Q: What does ML-r2SCAN+rVV10 give for R-3m Bi2Se3(0001) on Cmcm CsCuO(100), fit 2 (remark: this method failed a lab check)?
A: The work of interfacial separation is 0.4 J m⁻².

Q: What does ML-r2SCAN+rVV10 give for a NaI(100) [Fm-3m]/HfSe2(0001) [P-3m1] stack (remark: this method failed a lab check)?
A: The work of interfacial separation is 0.2 J m⁻².